Please note that all values here are machine-learned estimates of the indicated method's results, not actual calculations or measurements. Some random noise has been added.

The binding energy (positive if they attract) (between neutral defects) obtained with surrogate HSE for Bi on As's site next to Ca on Al's site in zinc-blende AlAs (F-43m) is 0.1 eV.
With the surrogate HSE functional, the pair binding energy for neutral defects (positive if bound) for a pair made of a Fe-for-Si substitution and a Sr-for-Ge substitution (Fe_Si–Sr_Ge) in zinc blende SiGe (ordered alloy structure) works out to 1.7 eV.
Note on a film of Zn(0001) on Ti-terminated Ti<sub>2</sub>AlC(0001) with F at 12.4 atoms per nm² at the interface (remark: not checked against measurements): work of separation (relaxed, with the impurity staying on whichever surface gives the lower energy) with surrogate r²SCAN is 0.2 J m-2.
Modelling Al occupying one Si site at the interface that Si(111) forms with Rh (fcc) (remark: an idealized interface) with surrogate r²SCAN, one finds that the segregation energy (dopant energy at the best interface site minus that inside the semiconductor) is -1.47 eV.
In this work, the best-site segregation energy for one O atom in an interstitial position at the Sr/Si(111) interface (remark: an idealized interface) at the surrogate r²SCAN level is -1.3 eV.
